Estimates for ideal, clean interfaces

Compound	Theory	Work of separation [J/m²]
Cmcm ZrSi2(001) on I41/amd Sn(110)	ML-r2SCAN+rVV10	1.56